KRb₁₁Mn₃Co₃Br₂₄ in I4/mcm, tetragonal by ML-DFT-HSE06 => ε_∞ 2.9
Zr₀.₅₅Y₀.₄₅O₁.₃₈₁N₀.₂₆₃ glass by ML-DFT-r2SCAN (remark: a learned potential made the glass) => ε_s 23
Ti₂Ni₉As (titanium nickel arsenide) in P4/mmm, tetragonal, (101) face by ML-DFT-r2SCAN => work function 4.5 eV
B₄As₃P in I4̄2m, tetragonal by ML-DFT-r2SCAN => elastic shear modulus 147 GPa